At the ML-r2SCAN+rVV10 with HSE06 band edges level, the scandium(III) selenide (001) [Fddd]/calcium peroxide (001) [I4/mmm] interface, lattice match 2 shows a valence band step from CaO2 to Sc2Se3 of 2.06 eV.
At the ML-r2SCAN level, Ca8Sb2S5 (31-4) (space group No. 12) shows an ionization potential of 3.51 eV.
At the ML-HSE06, on the structure from r2SCAN+rVV10 level, CsIrAs2Se6 (space group No. 12) shows an optical dielectric constant ε_∞ calculated with HSE06 of 9.0.
At the ML-r2SCAN+rVV10 with HSE06 band edges level, the magnesium germanium arsenide (001) [I-42d]/zinc gallate (100) [Fd-3m] interface shows a valence band step from ZnGa2O4 to MgGeAs2 of 3.26 eV.